Compound & Space group & System & Method & Remark & Result \\
\hline
calcium tin germanide (Ca$_{4}$SnGe) & P4/mmm, No. 123 & - & ML-r2SCAN meta-GGA & - & hole eff. mass 1.07 m_e \\
Li2Mn(CO3)(PO4) & P-1 & - & ML-r2SCAN+U & - & bulk modulus K 70 GPa \\
N$_{28}$H$_{34}$ & P$\bar{1}$, No. 2 & - & ML-r2SCAN+rVV10 & - & CBM effective mass 13.2 m_e \\
LaAsO$_{4}$ & I4$_{1}$/amd, No. 141 & - & ML-r2SCAN, quasi-harmonic to first order & - & average linear CTE at 300 K (r2SCAN) 3.2 ×10⁻⁶ K⁻¹ \\
Sr6Sm2AmNb3O18 & P-1 & - & ML-r2SCAN, quasi-harmonic to first order & - & average linear CTE at 300 K (r2SCAN) 9.2 ×10⁻⁶ K⁻¹ \\
Ba$_{2}$ZnSi$_{2}$O$_{7}$ & P$\bar{4}$2$_{1}$m, No. 113 & O-site C (CO) & ML-HSE06 hybrid DFT & further charges may be stable & trap level E$_{t}$ − E$_{v}$ (-/0) 3.29 eV \\
tantalum copper selenide (Ta$_{8}$CuSe$_{2}$) & P$\bar{4}$m2, No. 115 & - & ML-r2SCAN meta-GGA & - & bulk modulus K 141 GPa \\
rhombohedral sodium lutetium sulfide (10$\bar{1}$4) with a tetragonal zirconium silicon selenide (001) overlayer, lattice match 3 & - & - & ML-r2SCAN+rVV10 with HSE06 band edges & this method failed a lab check & electron Schottky barrier 2.30 eV \\
K$_{2}$GaPO$_{4}$ & Pmn2$_{1}$, No. 31 & O vacancy (VO) & ML-r2SCAN with HSE06 band edges & further charges may be stable & trap level E$_{t}$ − E$_{v}$ (-/0) 4.12 eV \\
barium sulfide (BaS$_{2}$) & C2/c, No. 15 & S-site N (NS) & ML-r2SCAN+rVV10 with HSE06 band edges & further charges may be stable & trap level E$_{t}$ − E$_{v}$ (-/0) 1.94 eV \\
Ba$_{2}$LiMn$_{2}$InF$_{12}$ & C2/m, No. 12 & - & ML-r2SCAN+U & - & CBM effective mass 0.65 m_e \\
Rb2Mo3O10 & C2/c & at 300 K & ML-r2SCAN meta-GGA & - & κ$_{L}$ (isotopically pure) 0.58 W m⁻¹ K⁻¹ \\
C$_{14}$H$_{34}$N$_{12}$O$_{12}$V$_{4}$ & P$\bar{1}$, No. 2 & - & ML-r2SCAN+rVV10 & - & hole eff. mass 17.4 m_e \\
LaNi$_{4}$Pd intermetallic & P2/c, No. 13 & - & ML-r2SCAN meta-GGA & without LO-TO splitting & highest-frequency Γ mode without LO–TO splitting 297 cm^-1 \\
amorphous Si$_{0.38}$Y$_{0.36}$Al$_{0.26}$O$_{1.69}$ & - & - & ML-HSE06 hybrid DFT & a learned potential made the glass & predicted gap with tail states 5.64 eV \\
La3Sn7 on c-BN(110) & - & - & ML-r2SCAN with HSE06 band edges & this method failed a lab check & electron Schottky barrier 2.18 eV \\